Machine-learning estimates, not calculations

estimated HSE06 run on monoclinic HfO2 (P21/c), complex of one Be atom in place of a host Hf atom and the Si_O substitutional defect at nearest-neighbour separation finished: binding energy of the -2 complex = 1.87 eV
surrogate HSE06 run on wurtzite BeO, single F atom replacing O paired with the Co interstitial at nearest-neighbour distance finished: energy lowering upon pairing, F_O(-1) + Co_i(-1) → F_O–Co_i(-2) = 2.21 eV
ML-HSE06 run on baddeleyite (ZrO2), Li_Zr-Si_Zr pair finished: pair binding energy (Li_Zr(-1) + Si_Zr(0) → Li_Zr–Si_Zr(-1)) = 1.13 eV
ML-predicted HSE06 run on crystalline InGaZnO4, with Ga and Zn ordered in rows, H at an interstitial site paired with B on the Ga sublattice at nearest-neighbour distance finished: binding energy (positive if they attract) (Fermi level at the conduction band's bottom) = 0.58 eV
surrogate HSE06 run on rutile TiO2, 1NN complex of I at a site normally held by O with a single Al atom replacing Ti finished: stabilization energy of the pair in Al_Ti(-1) + I_O(+1) → Al_Ti–I_O(0) = 0.47 eV
ML-estimated HSE06 run on β-Si3N4, Hf_Si substitution paired with interstitial Mn finished: binding energy when E_F lies at mid-gap = 0.56 eV
ML-HSE06 run on HfZrO4 (Pc), Sb on Zr's site next to Sc on Hf's site, an ordered alloy (remark: shallow levels aren't counted) finished: thermodynamic +1/0 level above the valence band = 0.56 eV
surrogate HSE06 run on alpha-SnO (P4/nmm), Br_O-V_Sn complex finished: binding energy with pair and constituents neutral = 2.27 eV
estimated HSE06 run on zinc-blende AlAs, complex of lithium at an aluminum site and a magnesium atom occupying an aluminum site finished: binding energy (attraction positive) for Li_Al(0) + Mg_Al(-1) → Li_Al–Mg_Al(-1) = 0.12 eV
surrogate HSE06 run on wurtzite AlN, extra Ni atom between lattice sites next to one Ni atom in place of a host Al atom (remark: shallow levels aren't counted) finished: E_C − ε(0/-1) = 2.4 eV
ML-estimated HSE06 run on rhombohedral LaAlO3, Ga on Al's site next to Nb on La's site (remark: shallow levels aren't counted) finished: ε(+2/+1) referenced to the valence band edge = 3.09 eV
surrogate HSE06 run on β-Ga2O3, 1NN complex of substitutional Sc on the Ga site with the Hf_Ga substitutional defect finished: binding energy of the neutral pair = 0.09 eV